Estimates, from a fitted model

Each compound, then its ML-estimated highest Raman-active frequency [wavenumbers]
AsCCl is 1438
NiCo$_{0.95}$Ir$_{0.05}$P is 440
orthorhombic Fe$_{0.75}$Ce$_{0.25}$Sb$_2$ (space group No. 58) is 260
potassium tetraiodopalladate(II) (K2PdI4) is 209
EuZnPO is 440
Mg$_3$Si$_2$Te$_6$ is 472
NiRh2O4 is 631
Dy$_2$MgSnO$_6$ is 680
Na3La3Sn2Se10 is 246
monoclinic YZrI (space group No. 12) is 212
Ce$_2$AgSi$_3$ is 381
CaIr$_{0.54}$Rh$_{0.46}$O$_3$ is 674
Y$_{0.02}$Er$_{0.98}$ is 131
monoclinic GeS$_3$ (space group No. 11) is 490
Ba$_{0.01}$Ca$_{0.99}$Cu$_2$As$_2$ is 219